These notes report only estimates from a machine-learned model of what the named methods would give, not calculations or measurements. Some random noise has been added.

For reference, the ML-estimated r²SCAN segregation energy (minimum dopant energy over interface sites minus its energy within the semiconductor) for interstitial Ru placed at the amorphous La0.8Si0.2O1.6-on-Si(100) interface (remark: an idealized interface; a learned potential made the glass) is -0.96 eV.
Within the ML-estimated r²SCAN approximation, the segregation energy per dopant atom for the Ti interstitial at the interface that Si(111) forms with Ti3Pt5 (remark: an idealized interface) takes the value about -1.8 eV.
Property: best-site segregation energy; system: one W atom in an interstitial position placed at the Cu3Se2-on-Si(100) interface (remark: an idealized interface); ML-estimated r²SCAN value: -1.01 eV.
ML-estimated r²SCAN predicts the segregation energy (best interface site versus semiconductor bulk, negative values favour pile-up) for interstitial B sitting between the LaNi3 film and the Si(111) surface (remark: an idealized interface) to be about -3.73 eV.
The ML-estimated r²SCAN functional places the segregation energy per dopant atom for an extra Pd atom between lattice sites at the buried interface of PdGa-covered Si(110) (remark: an idealized interface) at -1.7 eV.
Q: What is the ML-estimated r²SCAN segregation energy (negative when the best interface site is more stable than a site inside the semiconductor) for In on the Si sublattice at an interface site in the AuCu3/Si(100) stack (remark: an idealized interface)? A: about -1.0 eV.
This section concerns Se on a host lattice site at an interface site in the NiSi2/Ge(110) stack (remark: an idealized interface), whose segregation energy (negative when the best interface site is more stable than a site inside the semiconductor) in ML-estimated r²SCAN is about -1.7 eV.
We consider one B atom in an interstitial position sitting between the amorphous La2O3 film and the Ge(100) surface (remark: an idealized interface; a learned potential made the glass), for which the ML-estimated r²SCAN segregation energy (minimum dopant energy over interface sites minus its energy within the semiconductor) is about -3.20 eV.
